Q: What does ML-DFT-r2SCAN give for amorphous Mo79Cu21 (remark: a learned potential made the glass; the modulus is about 15% above a fully relaxed glass's)?
A: The Young's modulus is 157 GPa.

Q: What does ML-DFT-r2SCAN give for glassy Fe63B20Al10Cr7 (remark: a learned potential made the glass; the modulus is about 15% above a fully relaxed glass's)?
A: The Young's modulus is 166 GPa.